Surrogate-model predictions for possibly hypothetical materials

largely disordered HfPb/a-ZrO2
functional: ML-r2SCAN
remark: a learned potential made the glass
unrelaxed work of adhesion: 2.5 J/m2

IrW/a-Al2O3
functional: ML-r2SCAN
remark: a learned potential made the glass
unrelaxed work of adhesion: 2.3 J/m2